* Pt$_{3}$Ti gate on amorphous HfSiO$_{4}$: ML-r²SCAN (remark: a learned potential made the glass) unrelaxed W$_{sep}$ 1.17 J/m^2
* Ba$_{3}$Y gate on amorphous Al$_{2}$O$_{3}$: ML-r²SCAN (remark: a learned potential made the glass) unrelaxed W$_{sep}$ 2.70 J/m^2
* crystalline Ta$_{3}$NbN$_{4}$ gate on amorphous SiO$_{2}$: ML-r²SCAN (remark: a learned potential made the glass) unrelaxed W$_{sep}$ 0.52 J/m^2
* VTa gate on amorphous Al$_{2}$O$_{3}$: ML-r²SCAN (remark: a learned potential made the glass) unrelaxed W$_{sep}$ 3.18 J/m^2